Provenance: each value below was estimated by a machine-learned model emulating the named method, and none was calculated or measured. Some random noise has been added.

Method: ML-r2SCAN; property: relaxed interfacial work of separation; structure: a film of Cu(001) on N-ended TaN(0001) (tungsten carbide structure) with 6.7 atoms/nm² of B at the interface (remark: not checked against measurements); value: about 1.7 J/m².
ML-r2SCAN predicts the interfacial work of separation for the W(110)/Ta-ended TaN(10-12) (tungsten carbide structure) interface with an amount of N equivalent to 0.17 ML (remark: not checked against measurements) to be 4.14 J/m².
What does ML-r2SCAN give for the relaxed work of separation (cost per unit area of detaching the film, with the impurity on the more favourable face) of In(101) on tetragonal zirconia-type ZrO2(001) with N at a coverage of 0.86 ML trapped beneath the film (remark: not checked against measurements)? 0.45 J/m2.
The ML-r2SCAN number for the relaxed separation work (lower of the values for leaving the impurity on the film or on the substrate) of the interface between Cu(111) and rhombohedral trifluoride-type AlF3(01-12) containing 12.5 atoms of F per square nanometre (remark: not checked against measurements) is 0.59 J/m².
If you need the interfacial work of separation for the interface between Cr(110) and TiN(110) (rock salt structure) containing 9.2e14 S atoms per square centimetre (remark: not checked against measurements), ML-r2SCAN gives 1.73 J/m².
Applied to the Mo(110)/polar orthorhombic hafnia-type HfO2(100) junction incorporating 1.3e15 atoms/cm² of S (remark: not checked against measurements), ML-r2SCAN gives the work of separation (relaxed separated slabs minus the joined interface, per unit area, with the impurity on its preferred side) as 0.3 J/m2.
Estimated relaxed film-substrate work of separation for Ag(111) on Mo-ended CuAl2-type Mo2B(001) with 8.7 atoms of C per square nanometre trapped beneath the film (remark: not checked against measurements) (ML-r2SCAN): 1.3 J/m2.
Question: For the Ag(111)/MoB(110) (α-MoB structure) stack with 4.5 B atoms per square nanometre between the layers (remark: not checked against measurements), what is the work of separation (relaxed, with the impurity staying on whichever surface gives the lower energy) in ML-r2SCAN? Answer: about 1.8 J/m².
The ML-r2SCAN value of the relaxed separation energy per unit area for the Ag(111)-on-SiO2(101) (α-cristobalite structure) interface carrying 13.5 atoms of B per square nanometre (remark: not checked against measurements) is 0.0 J/m2.
Using ML-r2SCAN+rVV10, we find that the relaxed separation work (lower of the values for leaving the impurity on the film or on the substrate) for anti-rutile-type Ti2N(111) coated with Bi(0001), with a sheet density of 2.3e14 B atoms per cm² at the boundary (remark: this method has passed no lab check, and failed one on pairs that react) is about 1.13 J/m².
ML-r2SCAN puts the work of separation (relaxed, with the impurity staying on whichever surface gives the lower energy) for Mo(110) bonded to antifluorite-type Na2O(111) with Mg at a dose of 6.7e14 cm^-2 in between (remark: not checked against measurements) at 1.4 J/m2.
Question: For the Al3Sc(111)/rock salt-type TaN(001) interface after the addition of 7.6 atoms/nm² of H (remark: not checked against measurements), what is the relaxed separation work (lower of the values for leaving the impurity on the film or on the substrate) in ML-r2SCAN? Answer: 0.9 J/m2.
[ML-r2SCAN] The relaxed separation work for CuAu(101) on Co2Si-type Ni2Si(210) with N at an areal density of 2.4 nm^-2 between them (remark: not checked against measurements) is 1.94 J/m2.
